Estimated by a model fitted to DFT

According to surrogate r²SCAN+rVV10, P42/nmc Nb4O5(201) on Fm-3m CaF2(111) (remark: this method failed a lab check: work of separation) has a work of separation of 0.83 J/m².

At the surrogate r²SCAN+rVV10 level, bcc Mo(110) on a tetragonal MgF2(100) substrate (remark: this method failed a lab check: work of separation) shows a work of separation of 0.67 J/m².

At the surrogate r²SCAN+rVV10 level, α-Ta(111) on a rhombohedral BaTiO3(11-20) substrate (remark: this method failed a lab check: work of separation) shows a work of separation of 2.31 J/m².

At the surrogate r²SCAN+rVV10 level, β-Mo2N(001) on a hexagonal Co(0001) substrate shows a work of separation of 3.58 J/m².

According to surrogate r²SCAN+rVV10, Cmcm Fe3Al2Si4(001) on I41/amd YSi2(103) has a work of separation of 2.76 J/m².

At the surrogate r²SCAN+rVV10 level, rhombohedral Sr2NBr(10-14) on a rhombohedral BaTiO3(11-20) substrate shows a work of separation of 0.77 J/m².

According to surrogate r²SCAN+rVV10, the interface between Y(0001) and NbB(111) (remark: this method has passed no lab check, and failed one on pairs that react) has a work of separation of 3.27 J/m².

According to surrogate r²SCAN+rVV10, Pmn21 Cu2CdSiS4(010) on Pm-3m RbCaF3(100) has a work of separation of 0.37 J/m².

According to surrogate r²SCAN+rVV10, 1T-PtTe2(0001) on a bcc Nb(110) substrate has a work of separation of 2.07 J/m².

At the surrogate r²SCAN+rVV10 level, Im-3m Li(110) on P-3m1 CaMg2Bi2(0001) (remark: this method failed a lab check: work of separation) shows a work of separation of 0.96 J/m².

According to surrogate r²SCAN+rVV10, hexagonal Nb3Se4(10-10) on a hexagonal Cr2AlC(0001) substrate has a work of separation of 2.12 J/m².

At the surrogate r²SCAN+rVV10 level, tetragonal V3B2(110) on a rhombohedral Ba3Nb2O8(01-12) substrate (remark: this method failed a lab check: work of separation) shows a work of separation of 1.99 J/m².

At the surrogate r²SCAN+rVV10 level, the interface between Os(0001) and V-terminated V3Si(001) (remark: this method has passed no lab check, and failed one on pairs that react) shows a work of separation of 5.12 J/m².

At the surrogate r²SCAN+rVV10 level, P63mc CdSe(0001)B on R-3m Bi2Te2S(0001) shows a work of separation of 0.41 J/m².

According to surrogate r²SCAN+rVV10, the interface between Sn(100) and LaScO3(010) (remark: this method failed a lab check: a work of adhesion's change between two substrates) has a work of separation of 1.12 J/m².

At the surrogate r²SCAN+rVV10 level, tetragonal FePt(001) on a hexagonal BaAgP(0001) substrate (remark: this method failed a lab check: work of separation) shows a work of separation of 0.82 J/m².